These calculated values have been blurred a little, so none is exact

approximate HSE06 run on magnesia, substitutional Na impurity at the Mg site paired with a substitutional Al impurity at the Mg site finished: binding energy (positive if they attract) (Al_Mg(+1) + Na_Mg(-1) → Al_Mg–Na_Mg(0)) = 0.15 eV
approximate HSE06 run on silicon, interstitial H atom paired with a substitutional Au dopant finished: binding energy (positive if they attract) (Au_Si(0) + H_i(-1) → Au_Si–H_i(-1)) = 1.57 eV
approximate HSE06 run on 4H-silicon carbide (#186), substitutional Cl impurity at the C site paired with a substitutional Al impurity at the Si site finished: binding energy (positive if they attract) (Al_Si(-1) + Cl_C(-1) → Al_Si–Cl_C(-2)) = 0.44 eV
approximate HSE06 run on gallium antimonide, vacant Sb site paired with a vacant Ga site (remark: v_Sb can rearrange into a lower defect) finished: binding energy (positive if they attract) (v_Ga(-1) + v_Sb(+1) → v_Ga–v_Sb(0)) = 1.82 eV
approximate HSE06 run on α-quartz GeO2 (P3121), vacancy of Ge next to a vacancy of O (remark: the host may rearrange around v_Ge–v_O(0); v_Ge–v_O(0) may not be converged; v_Ge–v_O can rearrange into a lower defect; v_Ge can rearrange into a lower defect) finished: binding energy (positive if they attract) (between neutral defects) = 3.22 eV
approximate HSE06 run on gallium(III) phosphide, interstitial H atom paired with a vacant Ga site (remark: v_Ga can rearrange into a lower defect) finished: binding energy (positive if they attract) (Fermi level at mid-gap) = 3.16 eV
approximate HSE06 run on monoclinic HfO2 (P21/c), W on Hf's site next to a vacancy of O finished: binding energy (positive if they attract) (W_Hf(+2) + v_O(+2) → W_Hf–v_O(+4)) = -0.57 eV
approximate HSE06 run on ordered Hf0.5Zr0.5O2 (#7), vacant O site paired with a substitutional Al impurity at the Zr site, ordered arrangement of the alloy atoms finished: binding energy (positive if they attract) (Al_Zr(-1) + v_O(+1) → Al_Zr–v_O(0)) = 0.63 eV